Estimated by a model fitted to DFT

## Ni₃P(110)/BaO₂(110)
ML-predicted r2SCAN+rVV10 results
remark: this method failed a lab check: work of separation
work of interfacial separation: 0.87 J/m2

## YNi₂(100)/SiO₂(001) (P4₁2₁2)
ML-predicted r2SCAN+rVV10 results
remark: this method failed a lab check: work of separation
work of interfacial separation: 4.27 J/m2

## Pm-3m Ti3InN(100) on F-43m SiC(100)
ML-predicted r2SCAN+rVV10 results
remark: this method failed a lab check: work of separation
work of interfacial separation: 5.15 J/m2

## LiCl(110)/Al₃Sc(111) interface
ML-predicted r2SCAN+rVV10 results
remark: this method failed a lab check: a work of adhesion's change between two substrates
work of separation (WoS): 0.53 J/m2

## PdHg(110)/body-centered cubic W(111)
ML-predicted r2SCAN+rVV10 results
work of interfacial separation: 3.15 J/m2

## TaC(100)/Ga₂S₃(010)
ML-predicted r2SCAN+rVV10 results
remark: this method failed a lab check: work of separation
work of interfacial separation: 0.79 J/m2

## CaCd₂Sb₂(011̄1)/CdZnTe₂(001) [zincblende (100)]
ML-predicted r2SCAN+rVV10 results
work of interfacial separation: 0.28 J/m2

## R3m GeTe(11-20) on Pa-3 PtAs2(110)
ML-predicted r2SCAN+rVV10 results
work of interfacial separation: 1.32 J/m2

## HfN(110)/Sr(001) interface
ML-predicted r2SCAN+rVV10 results
remark: this method has passed no lab check, and failed one on pairs that react
work of separation (WoS): 2.22 J/m2

## Rh(001) on WO2(111) (tugarinovite structure)
ML-predicted r2SCAN+rVV10 results
remark: this method has passed no lab check, and failed one on pairs that react
work of separation (WoS): 2.42 J/m2

## Fd-3m ZrW2(111) on C2/c SrAl4O7(100)
ML-predicted r2SCAN+rVV10 results
remark: this method failed a lab check: work of separation
work of interfacial separation: 1.85 J/m2

## LuPd(100)/Li₂S(111)
ML-predicted r2SCAN+rVV10 results
remark: this method failed a lab check: work of separation
work of interfacial separation: 0.92 J/m2

## ZrN(100)/Cu₁₅Si₄(110)
ML-predicted r2SCAN+rVV10 results
work of interfacial separation: 2.37 J/m2

## Li(110)/Nb₃Au(100)
ML-predicted r2SCAN+rVV10 results
work of interfacial separation: 2.14 J/m2

## Mo(110)/As₂S₃(010)
ML-predicted r2SCAN+rVV10 results
remark: this method failed a lab check: work of separation
work of interfacial separation: 2.92 J/m2

## AlTi₄N₃(0001)/NiTiO₃(0001)
ML-predicted r2SCAN+rVV10 results
remark: this method failed a lab check: work of separation
work of interfacial separation: 4.23 J/m2

## YAg(111)/SrS(100)
ML-predicted r2SCAN+rVV10 results
remark: this method failed a lab check: work of separation
work of interfacial separation: 1.02 J/m2

## Li(111)/Sr₃Sn₂O₇(100)
ML-predicted r2SCAN+rVV10 results
remark: this method failed a lab check: work of separation
work of interfacial separation: 1.14 J/m2

## Mo₃B₂(100)/Fe(110)
ML-predicted r2SCAN+rVV10 results
work of interfacial separation: 4.86 J/m2

## CaBr₂(010)/Ca₂GeO₄(101)
ML-predicted r2SCAN+rVV10 results
work of interfacial separation: 1.14 J/m2

## Cmc21 HfGeTe4(010) on Pnma CaZrO3(100)
ML-predicted r2SCAN+rVV10 results
work of interfacial separation: 0.4 J/m2

## P63mc CdSe(10-10) on I4/mmm RbAgO(110)
ML-predicted r2SCAN+rVV10 results
work of interfacial separation: 0.41 J/m2

## ZnAs₂(100)/AlP(110)
ML-predicted r2SCAN+rVV10 results
work of interfacial separation: 0.49 J/m2

## Cmcm TiSi2(001) on I4/mmm Pt2Si(101)
ML-predicted r2SCAN+rVV10 results
work of interfacial separation: 2.89 J/m2